Estimates for ideal, clean interfaces

Sr4As2O(001) covered by strontium molybdate (001) was studied in surrogate r2SCAN+rVV10, where its interfacial work of separation equals 0.6 J m-2.

Within surrogate r2SCAN+rVV10, Im-3m K(110) on R-3m B6As(10-11) (remark: this method failed a lab check: work of separation) is found to have an interfacial work of separation of 1.3 J m-2.